A fitted model's guesses for real and hypothetical materials (not simulated directly)

Q: What does ML-r2SCAN+rVV10 with HSE06 band edges give for the Im$\bar{3}$m Nb(110)/P$\bar{6}$2m CaAgAs(0001) contact (remark: this method failed a lab check)?
A: The n-type Schottky barrier is 0.04 eV.

Q: What does ML-r2SCAN+rVV10 with HSE06 band edges give for the P6$_{3}$/mmc Tc(10$\bar{1}$0)/R$\bar{3}$m RbNdS$_{2}$(10$\bar{1}$4) contact (remark: this method failed a lab check; 4f levels left out)?
A: The n-type Schottky barrier is 0.56 eV.

Task: estimate the ML-r2SCAN+rVV10 with HSE06 band edges result for the R$\bar{3}$m Bi(01$\bar{1}$2)/F$\bar{4}$3m CdSe(110) contact (remark: this method failed a lab check).
Answer: n-type Schottky barrier 0.09 eV

Q: What does ML-r2SCAN+rVV10 with HSE06 band edges give for the R$\bar{3}$m Bi$_{4}$Se$_{3}$(0001)/P$\bar{3}$1m CaSb$_{2}$O$_{6}$(10$\bar{1}$2) contact (remark: this method failed a lab check)?
A: The n-type Schottky barrier is 1.08 eV.